# Predictions of a model fitted to DFT

With ML-r2SCAN+rVV10, we obtain for Ba9Bi3O2 in P-3m1 a bulk modulus of 29.8 GPa.
Calculations on Zn5Cu10Tc6W3 in Amm2 with ML-r2SCAN yield a bulk modulus of 200 GPa.
Calculations on Eu5MnAl5CdCu2 in Pc with ML-r2SCAN yield a bulk modulus of 49.3 GPa.
Calculations on Li22V6Ni3 in P-3m1 with ML-r2SCAN yield a bulk modulus of 26.3 GPa.